* hexagonal HfZr5N6 in P6_3/mcm: ML-r²SCAN E_f -1.9 eV/atom
* monoclinic Mg3AgRu in C2/m: ML-r²SCAN E_f -0.1 eV/atom
* orthorhombic Eu2GaSi in Amm2: ML-r²SCAN E_f -0.6 eV/atom
* monoclinic SrNiF8 in C2/c: ML-r²SCAN E_f -2.1 eV/atom
* orthorhombic GaSn15O32 in Fmmm: ML-r2SCAN+U E_f -1.9 eV/atom
* rhombohedral Co3RuRh2 in R32: ML-r²SCAN E_f 0.1 eV/atom
* orthorhombic Y6AgGa5 in Cmmm: ML-r²SCAN E_f -0.6 eV/atom
* triclinic Fe8Si3PSe12 in P1: ML-r²SCAN E_f -0.3 eV/atom